Compound & Space group & Method & Density [g/cm³] \\
\hline
Yb3Ti36Al2ZnGa6 & Pm & ML-DFT-r2SCAN & 5.47 \\